Calculated results with some random noise added

| Compound | Case | Functional | Binding energy (positive if they attract) (Sc_Hf(-1) + Sc_Hf(-1) → Sc_Hf–Sc_Hf(-2)) [eV] |
|---|---|---|---|
| baddeleyite-type HfO2 | defect pair of a Sc-for-Hf substitution and a Sc-for-Hf substitution | approximate HSE06 | -0.28 |